Estimated by a model fitted to DFT

Within ML-estimated r2SCAN, Ti_Si bound to a nearest-neighbour Si vacancy carrying total charge 0 in silicon is found to have a rate-limiting migration barrier of 1.94 eV.
Within ML-estimated r2SCAN, interstitial W diffusion in SiC (space group F-43m) (3C, charge 0) is found to have a hopping barrier for long-range diffusion of 2.11 eV.
Within ML-predicted HSE06, Ga in place of one As atom paired with substitutional Hf on the Ga sublattice in zinc-blende GaAs (space group F-43m) is found to have a pair binding energy at total charge 0 of 0.61 eV.
The N_O-Co_i complex in Hf0.5Zr0.5O2 in hafnia's polar orthorhombic form, with Hf and Zr in alternate (001) planes was studied in ML-HSE06 (remark: shallow levels aren't counted), where its thermodynamic +2/+1 level above the valence band equals 2.02 eV.
Within surrogate HSE06, the B_Sn-F_i pair in rutile SnO2 (space group P42/mnm) (remark: shallow levels aren't counted) is found to have a 0/-1 level, VBM-referenced of 1.29 eV.
Mobile interstitial W with charge +2 in ZnS (space group F-43m) (zinc-blende) was studied in ML-estimated HSE06, where its activation energy for migration equals 1.14 eV.
As on N's site next to C on N's site in cubic BN was studied in surrogate HSE06 (remark: shallow levels aren't counted), where its transition level above valence band (+1/0) equals 1.5 eV.
A Cu_i interstitial beside Si at a Zr site in monoclinic ZrO2 (space group P21/c) was studied in estimated HSE06 (remark: shallow levels aren't counted), where its charge transition level (+3/+2) below the conduction band minimum equals 4.68 eV.
H(C) diffusing via V(C) in TaC (space group Fm-3m) (rock-salt) was studied in ML-estimated r2SCAN, where its migration barrier equals 1.93 eV.
Interstitial Co in the first coordination shell of substitutional Ti on the C site in diamond (C) was studied in ML-HSE06, where its energy released by the reaction Ti_C(0) + Co_i(+1) → Ti_C–Co_i(+1) equals 0.67 eV.
Within estimated HSE06, the Mo_Be-Li_i complex in wurtzite BeO is found to have an energy gain upon Mo_Be(+1) + Li_i(+1) → Mo_Be–Li_i(+2) of -0.6 eV.
Within ML-estimated HSE06, a complex of Mn at an interstitial site and the Ba-on-Hf substitution at nearest-neighbour separation in monoclinic HfO2 (remark: shallow levels aren't counted) is found to have a transition level below conduction band (+1/0) of 3.14 eV.